Within ML-HSE06 hybrid DFT, BrFr₂O₃RbS₂ (space group P3̄m1, no. 164) is found to have an estimated band gap of 4.23 eV.